A fitted model's guesses for materials that may not exist (not first-principles results).

ML-r2SCAN+rVV10 predicts that NbRh₃ (111) deposited on PdCoO₂ (0001) has a contact potential of 0.48 eV.

ML-r2SCAN+rVV10 predicts that Bi₄Se₃ (0001) deposited on ErMg (100) has a contact potential of 1.80 eV.

ML-r2SCAN+rVV10 gives TbAs (100) deposited on VN (100), lattice match 2 a contact potential of 0.28 eV.

ML-r2SCAN+rVV10 gives Fm-3m VN(100) on P63/mmc Nb4AlC3(0001) a contact potential of -0.89 eV.

ML-r2SCAN+rVV10 predicts that C2/m CuAl(11-2) on Fd-3m YRh2(110) has a contact potential of 0.11 eV.

ML-r2SCAN+rVV10 gives Sb (0001) deposited on AuZn (110) a contact potential of -0.66 eV.

ML-r2SCAN+rVV10 gives P63/mmc Cd(0001) on P63/mmc Hf(0001) a contact potential of -0.67 eV.

ML-r2SCAN+rVV10 predicts that Co₂FeSi (110) deposited on PaN (100) has a contact potential of 2.27 eV.

ML-r2SCAN+rVV10 predicts that Fm-3m Al(111) on P63/mmc Cd(0001), fit 2 has a contact potential of 0.26 eV.

ML-r2SCAN+rVV10 predicts that NbIr (101) deposited on Mo₃Te₄ (101̄1) has a contact potential of -0.64 eV.

ML-r2SCAN+rVV10 gives ZrRh₃ (111) deposited on YPt₃ (111) a contact potential of 0.11 eV.

ML-r2SCAN+rVV10 predicts that P63/mmc Sr(0001) on Cmcm CaTi2O4(001) has a contact potential of -0.04 eV.

ML-r2SCAN+rVV10 predicts that Fm-3m ZrN(100) on I4/mcm W2B(101) has a contact potential of -2.32 eV.

ML-r2SCAN+rVV10 gives Na (100) deposited on LaCd (111) a contact potential of -0.50 eV.

ML-r2SCAN+rVV10 gives Pt₂Si (101) deposited on hexagonal La (0001) a contact potential of 1.73 eV.

ML-r2SCAN+rVV10 gives NbO (100) deposited on Zr₅Ge₃ (101̄0) a contact potential of -0.33 eV.

ML-r2SCAN+rVV10 predicts that Cu₃Sn (100) deposited on TiAlN₂ (001) [rock salt (100)] has a contact potential of 3.05 eV.

ML-r2SCAN+rVV10 predicts that Pd₂B (101) deposited on CuS (0001) has a contact potential of 1.44 eV.

ML-r2SCAN+rVV10 gives TaAs (101) deposited on CoSi₂ (110) a contact potential of -0.37 eV.

ML-r2SCAN+rVV10 gives Pd₂Si (112̄1) deposited on hexagonal C (0001) a contact potential of 0.63 eV.

ML-r2SCAN+rVV10 predicts that tetragonal MoO₂ (100) deposited on Pd₂Si (112̄1) has a contact potential of 1.18 eV.

ML-r2SCAN+rVV10 gives Ta₄AlC₃ (0001) deposited on ScRh₃ (111) a contact potential of 0.53 eV.

ML-r2SCAN+rVV10 predicts that Cu₃Sn (021) deposited on Nb₃Au (100) has a contact potential of 0.42 eV.

ML-r2SCAN+rVV10 gives Im-3m Na(110) on Fm-3m DyH2(111) a contact potential of -0.01 eV.

ML-r2SCAN+rVV10 predicts that TiSe (101̄0) deposited on RhTe (101̄0) has a contact potential of -0.88 eV.

ML-r2SCAN+rVV10 predicts that Li (110) deposited on Hf₅Ge₃ (101̄0) has a contact potential of -0.82 eV.

ML-r2SCAN+rVV10 gives VB (001) deposited on Au (111) a contact potential of -1.28 eV.

ML-r2SCAN+rVV10 gives Co₂FeAl (110) deposited on CuAl (112̄) a contact potential of 0.47 eV.

ML-r2SCAN+rVV10 predicts that V₃Si (100) deposited on TiGe₂ (111) has a contact potential of -0.56 eV.

ML-r2SCAN+rVV10 gives Cmcm ZrGe2(010) on Fm-3m Au(100), fit 3 a contact potential of -1.38 eV.

ML-r2SCAN+rVV10 gives I4/m Ta4N5(100) on Fm-3m Cu(100), fit 2 a contact potential of -1.23 eV.

ML-r2SCAN+rVV10 predicts that Ni (100) deposited on VN (100) has a contact potential of 1.27 eV.